1. La7Co2Sn3 [Cmmm]: ML-r²SCAN C_abs/V of a small sphere in water (700–1350 nm) 5.19 μm²/μm³